Predictions of a model fitted to DFT (not simulated directly)

When Au3Sn/amorphous ZrO2 is calculated with ML-r2SCAN (remark: a learned potential made the glass), the work of separation W_sep without relaxation is 0.6 J m-2.
We ran ML-r2SCAN on largely disordered Ca3Ni on amorphous Al2O3 (remark: a learned potential made the glass) and found that its work of separation W_sep without relaxation is 3.1 J m-2.
When largely disordered Al3Pt/amorphous HfO2, with 7 interfacial O atoms per nm² is calculated with ML-r2SCAN (remark: a learned potential made the glass), the work of separation W_sep without relaxation is 3.4 J m-2.
When crystalline Nb3VN4/amorphous Al2O3 is calculated with ML-r2SCAN (remark: a learned potential made the glass), the work of separation W_sep without relaxation is 1.4 J m-2.
We ran ML-r2SCAN on Cu3Al/amorphous HfO2 (remark: a learned potential made the glass) and found that its work of separation W_sep without relaxation is 1.6 J m-2.
When crystalline SiCN2 on amorphous ZrO2 with 2 O/nm² between them is calculated with ML-r2SCAN (remark: a learned potential made the glass), the work of separation W_sep without relaxation is 3.5 J m-2.
When crystalline Nb3Al/amorphous ZrO2 is calculated with ML-r2SCAN (remark: a learned potential made the glass), the work of separation W_sep without relaxation is 3.1 J m-2.
When Mg3Pt/amorphous Al2O3, with 4.5 interfacial O atoms per nm² is calculated with ML-r2SCAN (remark: a learned potential made the glass), the work of separation W_sep without relaxation is 3.0 J m-2.
When Ti3Sr/amorphous HfO2 is calculated with ML-r2SCAN (remark: a learned potential made the glass), the work of separation W_sep without relaxation is 2.9 J m-2.
When crystalline MgMo/amorphous HfO2 is calculated with ML-r2SCAN (remark: a learned potential made the glass), the work of separation W_sep without relaxation is 2.5 J m-2.
When Ti/amorphous HfSiO4 is calculated with ML-r2SCAN (remark: a learned potential made the glass), the work of separation W_sep without relaxation is 3.3 J m-2.
We ran ML-r2SCAN on largely disordered Co3Ir/amorphous ZrO2, with 2 interfacial O atoms per nm² (remark: a learned potential made the glass) and found that its work of separation W_sep without relaxation is 2.3 J m-2.
We ran ML-r2SCAN on crystalline Zr3ScN4/amorphous ZrO2 (remark: a learned potential made the glass) and found that its work of separation W_sep without relaxation is 2.5 J m-2.
We ran ML-r2SCAN on NiPb on amorphous HfO2 with 7 O/nm² between them (remark: a learned potential made the glass) and found that its work of separation W_sep without relaxation is 2.0 J m-2.
We ran ML-r2SCAN on Re3Pt on amorphous ZrO2 with 7 O/nm² between them (remark: a learned potential made the glass) and found that its work of separation W_sep without relaxation is 2.4 J m-2.
We ran ML-r2SCAN on Pb3Mn/amorphous ZrO2 (remark: a learned potential made the glass) and found that its work of separation W_sep without relaxation is 0.3 J m-2.
We ran ML-r2SCAN on crystalline TcIr on amorphous ZrO2 (remark: a learned potential made the glass) and found that its work of separation W_sep without relaxation is 2.2 J m-2.
When Fe/amorphous ZrO2 is calculated with ML-r2SCAN (remark: a learned potential made the glass), the work of separation W_sep without relaxation is 2.3 J m-2.
When largely disordered Cd3Al on amorphous Al2O3 is calculated with ML-r2SCAN (remark: a learned potential made the glass), the work of separation W_sep without relaxation is 1.1 J m-2.
We ran ML-r2SCAN on crystalline Y/amorphous ZrO2 (remark: a learned potential made the glass) and found that its work of separation W_sep without relaxation is 5.0 J m-2.
When largely disordered NiTa/amorphous ZrO2, with 4.5 interfacial O atoms per nm² is calculated with ML-r2SCAN (remark: a learned potential made the glass), the work of separation W_sep without relaxation is 3.5 J m-2.
We ran ML-r2SCAN on Mg3Hf on amorphous Al2O3 with 7 O/nm² between them (remark: a learned potential made the glass) and found that its work of separation W_sep without relaxation is 2.6 J m-2.
When ScW/amorphous HfSiO4 is calculated with ML-r2SCAN (remark: a learned potential made the glass), the work of separation W_sep without relaxation is 3.0 J m-2.
We ran ML-r2SCAN on Tc3Pt on amorphous Al2O3 with 7 O/nm² between them (remark: a learned potential made the glass) and found that its work of separation W_sep without relaxation is 1.9 J m-2.
When W3Ti/amorphous HfO2, with 4.5 interfacial O atoms per nm² is calculated with ML-r2SCAN (remark: a learned potential made the glass), the work of separation W_sep without relaxation is 3.6 J m-2.
When Sb3Ti/amorphous SiO2 is calculated with ML-r2SCAN (remark: a learned potential made the glass), the work of separation W_sep without relaxation is 0.1 J m-2.
We ran ML-r2SCAN on crystalline HfNbN2 on amorphous HfSiO4 with 4.5 O/nm² between them (remark: a learned potential made the glass) and found that its work of separation W_sep without relaxation is 3.5 J m-2.
When crystalline NiPt/amorphous SiO2 is calculated with ML-r2SCAN (remark: a learned potential made the glass), the work of separation W_sep without relaxation is 0.5 J m-2.
When Mo3Ca on amorphous ZrO2 is calculated with ML-r2SCAN (remark: a learned potential made the glass), the work of separation W_sep without relaxation is 2.9 J m-2.
We ran ML-r2SCAN on Ir3W on amorphous Al2O3 with 7 O/nm² between them (remark: a learned potential made the glass) and found that its work of separation W_sep without relaxation is 1.8 J m-2.
When largely disordered NiSc/amorphous ZrO2 is calculated with ML-r2SCAN (remark: a learned potential made the glass), the work of separation W_sep without relaxation is 4.6 J m-2.
We ran ML-r2SCAN on crystalline MgTi/amorphous ZrO2, with 7 interfacial O atoms per nm² (remark: a learned potential made the glass) and found that its work of separation W_sep without relaxation is 3.6 J m-2.